Please note that all values here are machine-learned estimates of the indicated method's results, not actual calculations or measurements. Some random noise has been added.

We consider the Y(0001)/MgO(001) stack with an amount of O equivalent to 1.25 ML between the layers (remark: this method failed a lab check: a work of adhesion's change between two substrates), for which the ML-r2SCAN+rVV10 relaxed work of separation is 1.2 J/m².
The complex binding energy (energy cost of separating the pair) for neutral defects obtained with ML-HSE for the O-Hf pair (O$_{\mathrm{N}}$–Hf$_{\mathrm{i}}$) in hexagonal BN is 1.08 eV.
This section concerns Br on the C site paired with Sc on the Si site (BrC–ScSi) in 4H-SiC (P63mc, no. 186), whose binding energy Eb for neutral defects (positive means attraction) in ML-HSE is about 3.8 eV.
We consider a layer of Rh(001) on a substrate of MgGa2O4(001) with 7.2e14 atoms/cm² of B sandwiched between them (remark: this method failed a lab check: a work of adhesion's change between two substrates), for which the ML-r2SCAN+rVV10 relaxed separation work (lower of the values for leaving the impurity on the film or on the substrate) is about 1.7 J/m².
Note on the Tl(0001)/MoB2(01-12) interface with 4.6e14 atoms/cm² of F (remark: not checked against measurements): interfacial work of separation (both surfaces relaxed, impurity retained by the one that binds it more strongly) with ML-r²SCAN is 0.6 J/m².
The ML-r²SCAN result for the relaxed separation energy per unit area of Co(0001) on tetragonal zirconia-type HfO2(001) with 10.2 atoms of Mn per square nanometre trapped beneath the film (remark: not checked against measurements) is about 1.7 J/m².
The predicted binding energy (positive if they attract) (between neutral defects) for B on W's site next to F on S's site in 2H-WS2 (P63/mmc), using ML-HSE, is about 1.91 eV.
Note on a complex of one vacancy and two S and one P on adjoining lattice sites in diamond-cubic Ge: total binding energy (fully separated minus clustered, neutral charge states throughout) with ML-HSE is about 5.7 eV.
In this work, the Eb for neutral defects (> 0 is attractive) for the B_i–As_Zn complex in cubic ZnS at the ML-HSE level is 3.28 eV.
With the ML-r²SCAN functional, the film-substrate work of separation (including relaxation, with the impurity remaining on the surface where it is more stable) for Ru(0001) deposited over 6.4 B atoms per square nanometre on LaAlO3(10-10) (remark: not checked against measurements) works out to 1.7 J/m².
The ML-r²SCAN number for the segregation energy per atom (most stable interface position minus a position inside the semiconductor) of the B interstitial at the plane of contact between HfSi2 (C49) and Ge(001) (remark: an idealized interface) is -4.6 eV.
Evaluating the binding energy (positive if they attract) (between neutral defects) for the P-Na pair (P_O–Na_Hf) in hafnon (HfSiO₄) with ML-HSE gives 5.5 eV.
With ML-r²SCAN, the interfacial segregation energy for an extra Sc atom between lattice sites at the plane of contact between ZrPt3 (relaxed from COD 1522858) and Si(111) (remark: an idealized interface) is about -2.0 eV.
The ML-HSE functional places the incremental binding energy (separate cluster and interstitial minus the combined complex, all neutral) for an interstitial W atom trapped by a cluster of two Mg substituted next to a vacancy in diamond cubic Si (Fd-3m) at about 3.08 eV.
